Estimated by a model fitted to DFT

A complex of interstitial Co and Sb incorporated on the C sublattice in 4H-SiC (P6_3mc) was studied in ML-HSE06, where its Eb for neutral pair from neutral constituents (positive means attraction) equals 0.88 eV.
Within ML-predicted HSE06, a complex of Sr incorporated on the Al sublattice and an Al antisite on the As site in AlAs (remark: shallow levels aren't counted) is found to have a trap level Et − Ev (-1/-2) of 1.73 eV.
A complex of Zr incorporated on the Ga sublattice and Ta incorporated on the Ga sublattice in β-Ga2O3 was studied in estimated HSE06 (remark: shallow levels aren't counted), where its trap level Et − Ev (+3/+2) equals 2.97 eV.
Within surrogate r²SCAN, Co hopping between interstitial positions in bixbyite In2O3 (Ia-3) (1+ charge state) is found to have a migration barrier of 0.83 eV.
Within ML-estimated HSE06, a complex of interstitial Na and Ti incorporated on the Hf sublattice in m-HfO2 (remark: shallow levels aren't counted) is found to have a trap level Et − Ev (+2/+1) of 0.23 eV.
A complex of interstitial O and Sb incorporated on the Al sublattice in AlN was studied in estimated HSE06 (remark: shallow levels aren't counted), where its trap depth Ec − Et (0/-2) equals 1.03 eV.
A complex of interstitial Cu and C incorporated on the Te sublattice in CdTe was studied in ML-predicted HSE06 (remark: shallow levels aren't counted), where its trap level Et − Ev (+1/-1) equals 0.19 eV.
Within estimated HSE06, Mo on Ga's site next to interstitial Li in CuAu-I ordered InGaAs2 (P-4m2) (an ordered alloy) is found to have an Eb for (Mo_Ga–Li_i)[+2] from Mo_Ga[+1] + Li_i[+1] (positive means attraction) of -0.22 eV.
Within estimated HSE06, a complex of interstitial Cr and Sr incorporated on the Ga sublattice in GaN (remark: shallow levels aren't counted) is found to have a trap level Et − Ev (+1/0) of 2.26 eV.
Within surrogate HSE06, a complex of Zn incorporated on the Hf sublattice and Si incorporated on the Hf sublattice in ordered Hf0.5Zr0.5O2 (Pc) (chemically ordered alloy) is found to have an Eb for (Si_Hf–Zn_Hf)[0] from Si_Hf[+1] + Zn_Hf[-1] (positive means attraction) of 1.09 eV.
Cl on O's site next to interstitial Mn in hexagonal La2O3 (P-3m1) was studied in ML-predicted HSE06 (remark: shallow levels aren't counted), where its trap level Et − Ev (+7/+6) equals 0.13 eV.
Within ML-estimated HSE06, a complex of a Ge vacancy defect and Sc incorporated on the Ge sublattice in zinc blende Si0.5Ge0.5 (chemically ordered alloy) is found to have an Eb for neutral pair from neutral constituents (positive means attraction) of 0.86 eV.